Read every value below as a machine-learned estimate of what the stated method would give, not as a calculation or measurement. Some random noise has been added.

With exchange and correlation described by ML-estimated HSE06, the interstitial detachment energy (cost of moving the added interstitial far from the cluster, all species neutral) for the complex formed when a single O interstitial joins a monovacancy with four N substituted in its first shell in silicon is -1.51 eV.
At the ML-estimated r2SCAN level, the interface segregation energy for Zn occupying one Si site at the interface of NbN on Si(001) (remark: an idealized interface) is about -1.4 eV.
Next is the Ti interstitial in the first coordination shell of Ba on the Cd sublattice in CdTe (F-43m), where ML-estimated HSE06 puts the neutral-pair binding energy at about 0.7 eV.
Result for C-ended W2C(110) (ζ-Fe2N structure) covered first with an amount of F equivalent to 1.33 ML and then with K(110) (remark: this method has passed no lab check, and failed one on pairs that react), ML-estimated r2SCAN+rVV10 level, relaxed film-substrate work of separation: 1.0 J/m².
The ML-estimated r2SCAN data give the relaxed work of separation for the Cr(110)-on-Zr-ended orthorhombic perovskite-type SrZrO3(101) interface carrying Mg at an areal density of 3.0 nm^-2 (remark: not checked against measurements) as 1.9 J/m2.
Next is Rh(111)/O-ended delafossite-type PdCoO2(0001) with 0.29 ML of N between film and substrate (remark: this method has passed no lab check, and failed one on pairs that react), where ML-estimated r2SCAN+rVV10 puts the relaxed film-substrate work of separation at about 2.4 J/m².
In ML-estimated HSE06, the pair binding strength (energy by which the neutral pair lies below its separate neutral constituents) associated with one Ru atom in place of a host Y atom and an interstitial vanadium atom in adjacent positions in the Y2O3 lattice is 3.7 eV.
